Predictions of a model fitted to DFT for real and hypothetical materials (not simulated directly)

ML-r²SCAN+rVV10 run on tetragonal Cs₃In₂AlS₆ (102) surface (No. 140) finished: ionization potential = 4.50 eV
ML-r²SCAN run on monoclinic Ba₂HOI (201̄) surface (No. 12) finished: ionization potential = 5.09 eV
ML-r²SCAN run on ScAl3P2Te2 (P-4m2), (100) surface finished: ionization potential = 4.85 eV
ML-r²SCAN+U+rVV10 run on rhombohedral Mg₇NiO₈ (101̄4) surface (No. 166) finished: ionization potential = 4.96 eV